ML-r2SCAN+U gives SrLu3Fe4O12 (space group Pm) a DOS at E<sub>F</sub> of 0.13 per eV per atom.
ML-r2SCAN+rVV10 predicts that rhombohedral Cr<sub>5</sub>K<sub>3</sub>Te<sub>8</sub> (space group R-3m) has a DOS at E<sub>F</sub> of 0.20 per eV per atom.